ML-r2SCAN+rVV10 with HSE06 band edges gives the Pnma Ca<sub>2</sub>Si(001)/P-3m1 MgI<sub>2</sub>(01-11) heterojunction a ΔE<sub>v</sub> (Ca<sub>2</sub>Si relative to MgI<sub>2</sub>) of 3.30 eV.
ML-r²SCAN gives Ga<sub>6</sub>GeAs<sub>4</sub>TeSe<sub>4</sub> [P2<sub>1</sub>, monoclinic] a modulus of rigidity of 29.5 GPa.
ML-r²SCAN predicts that ZrCrSnO6 [P42nm] (at 300 K) has a κ<sub>L</sub> (isotopically pure) of 7.8 W/(m K).
ML-HSE06, on the structure from r2SCAN gives Li2TiCrCu3O9 [Cmc2_1] an optical permittivity ε<sub>opt</sub> of 4.23.
ML-HSE06 gives Al vacancy in Al8Zn7SiP7Se7S3 [P3] (remark: further charges may be stable) an E(+1/0) - E<sub>VBM</sub> of 0.29 eV.
ML-r2SCAN+rVV10 gives monolayer Bi<sub>2</sub>Se<sub>3</sub>/ZrSiS an unrelaxed work of separation W<sub>sep</sub> of 0.30 J m-2.
ML-r²SCAN predicts that AgGaSc<sub>2</sub>Te<sub>4</sub> [R3m, rhombohedral] (temperature: 300) has a direction-averaged phonon thermal conductivity of the isotopically pure crystal at 300 K from the Boltzmann transport equation with r2SCAN of 0.89 W/(m K).
ML-r2SCAN+rVV10 predicts that Ag<sub>3</sub>AlP<sub>2</sub> [P-1, triclinic] has a hole effective mass m<sub>p</sub>* of 0.48 m_e.
ML-r2SCAN with HSE06's shift predicts that amorphous Ga77Ge23 oxide (remark: a learned potential made the glass; this method failed a lab check) has an estimated Tauc band gap of 3.48 eV.
ML-r²SCAN gives the (Al_Se + Se_Al) defect complex in InAlSe<sub>3</sub> [P6<sub>1</sub>, hexagonal] (charge: 0) a total energy change on exchanging the positions of two nearby atoms of 5.32 eV.
ML-r2SCAN+rVV10 gives amorphous Ge58Se34S8 (remark: a learned potential made the glass) a formation energy relative to the pure elements of -0.06 eV per atom.
ML-r²SCAN gives melilite-type Y<sub>2</sub>Be<sub>2</sub>GeO<sub>7</sub> a static dielectric constant ε<sub>0</sub> of 11.8.
ML-r2SCAN and r2SCAN+rVV10 predicts that Na<sub>2</sub>Sm<sub>2</sub>Po<sub>4</sub>As<sub>8</sub>S<sub>9</sub> [P1, triclinic] has a static dielectric constant ε<sub>0</sub> of 20.8.
an ML model of a dielectric-dependent hybrid + spin-orbit coupling gives the Ba<sub>0.5</sub>Sr<sub>0.5</sub>Sn<sub>0.5</sub>Ti<sub>0.5</sub>O<sub>3</sub>–YGaO<sub>3</sub> heterointerface on a (001) SrTiO<sub>3</sub> substrate (remark: this method failed a lab check) a ΔE<sub>v</sub> (Ba<sub>0.5</sub>Sr<sub>0.5</sub>Sn<sub>0.5</sub>Ti<sub>0.5</sub>O<sub>3</sub> relative to YGaO<sub>3</sub>) of -0.15 eV.
ML-r2SCAN+rVV10 gives ZrSc<sub>4</sub>Te<sub>3</sub> [P-6m2, hexagonal] a ΔE<sub>f</sub> of -0.96 eV per atom.
ML-r2SCAN+rVV10 predicts that MgSr<sub>3</sub>Sb<sub>2</sub>O [I4mm, tetragonal] (T = 300 K) has a κ<sub>L</sub> (isotopically pure) of 2.95 W/(m K).